| formula | symmetry | method | remark | highest Γ-point phonon frequency [cm⁻¹] |
|---|---|---|---|---|
| TaLaRa2O6 | #14 | ML-r²SCAN | without LO-TO splitting | 783 |
| MgLu2La2GeO9 | #14 | ML-r2SCAN+U | without LO-TO splitting | 725 |
| Ba2CaB6O12 | R-3c | ML-r²SCAN | without LO-TO splitting | 1534 |
| TiY2O5 | #62 | ML-r²SCAN | without LO-TO splitting | 841 |
| RuCa3LiO6 | #15 | ML-r2SCAN+U | without LO-TO splitting | 717 |
| La3Ti2O10 | P1 | ML-r2SCAN+U | without LO-TO splitting | 947 |
| MgF2 | #15 | ML-r2SCAN+rVV10 | without LO-TO splitting | 595 |
| AgEr2O2(BO3) | Pbam | ML-HSE | without LO-TO splitting | 1344 |
| Si20BC18N | #25 | ML-r²SCAN | without LO-TO splitting | 955 |
| Co4ZrCe | #216 | ML-r²SCAN | without LO-TO splitting | 269 |
| Y4S4Se3 | #38 | ML-r²SCAN | without LO-TO splitting | 332 |
| SnSiF6 | Cmme | ML-r²SCAN | without LO-TO splitting | 785 |
| Al3ClO6 | #148 | ML-r2SCAN+U | without LO-TO splitting | 898 |
| Bi6Ag10K11Fr3Sb2 | #166 | ML-r2SCAN+rVV10 | without LO-TO splitting | 195 |
| Lu2ZnS4 | Fd-3m | ML-r²SCAN | without LO-TO splitting | 344 |
| BaSr3P16Au8 | #165 | ML-r²SCAN | without LO-TO splitting | 487 |